{"formula": "a-S-Se-Mo (27 at.% Se and 22 at.% Mo, balance S)", "xc": "ML-r2SCAN with HSE06's shift", "remark": "a learned potential made the glass; this method failed a lab check", "estimated Tauc gap [eV]": 1.8}
{"formula": "a-Se-Ge-As-Sb (30 at.% Ge, 24 at.% As and 6 at.% Sb, balance Se)", "xc": "ML-r2SCAN with HSE06's shift", "remark": "a learned potential made the glass; this method failed a lab check", "estimated Tauc gap [eV]": 0.9}